According to ML-r2SCAN meta-GGA, ReK2H9 (Cm) has an electron effective mass of 3.0 m_0. According to ML-HSE06 hybrid DFT, InSc2H6Br8N2 (P63mc) has an ε_inf of 3.33. At the ML-DFT (PBEsol) level, the (101) surface of Nb5P3 (Pnma) shows a work function Φ of 4.10 eV. At the ML-r2SCAN meta-GGA level, the NiSi/β-Ga2O3(-201) contact shows a γ_int of -0.21 J/m².